Properties predicted by machine learning for known or invented materials (not first-principles results)

ML-r2SCAN gives largely disordered MgRu on amorphous HfO2 (remark: a learned potential made the glass; this method failed a lab check) an effective workfunction Φ_eff of 3.74 eV. ML-r2SCAN gives crystalline Nb3YN4 on an a-Al2O3 substrate, with 7 O/nm² at the interface (remark: a learned potential made the glass; this method failed a lab check) an effective workfunction Φ_eff of 5.16 eV.